At the ML-DFT-r2SCAN level, CoFeTa amorphous alloy (atomic ratio Co:Fe:Ta = 67:22:11) (remark: a learned potential made the glass; the modulus is about 15% above a fully relaxed glass's) shows a Young's modulus of 166 GPa.
According to ML-r²SCAN+rVV10, a-Ta–Ca–Ba–O–N (21.1 at.% Ta, 11 at.% Ca, 7 at.% Ba, 40.8 at.% O and 20.1 at.% N) (remark: a learned potential made the glass) has a Young's modulus of 78 GPa.
According to ML-r²SCAN+rVV10, a-GeAsSeS (atomic ratio Ge:As:Se:S = 30:27:12:31) (remark: a learned potential made the glass) has a Young's modulus of 26.8 GPa.
According to ML-r²SCAN+rVV10, amorphous Ta67Ti27Lu6 oxide (remark: a learned potential made the glass) has a Young's modulus of 97 GPa.
According to ML-r²SCAN+rVV10, amorphous Sn64B22Zr14 oxide (remark: a learned potential made the glass) has a Young's modulus of 116 GPa.
At the ML-r²SCAN+rVV10 level, a-Lu–Y–O–N (27 at.% Lu, 16.6 at.% Y, 38.3 at.% O and 18 at.% N) (remark: a learned potential made the glass) shows a Young's modulus of 110 GPa.
At the ML-r²SCAN+rVV10 level, a-Al19.4Si10.6B3.7P2.9O63.3 (remark: a learned potential made the glass) shows a Young's modulus of 88 GPa.
At the ML-r²SCAN+rVV10 level, amorphous La70Zr22Hf8 oxide (remark: a learned potential made the glass) shows a Young's modulus of 92 GPa.